{"formula": "C13H13ClN2OS", "sg": "P-1", "xc": "ML-DFT-HSE06", "estimated least direct gap [eV]": 3.7}